Estimated by a model fitted to DFT

| crystal | method | work of separation [J/m²] |
|---|---|---|
| ZnSnAs2(100) grown on CdGeAs2(100) | surrogate r2SCAN+rVV10 | 0.98 |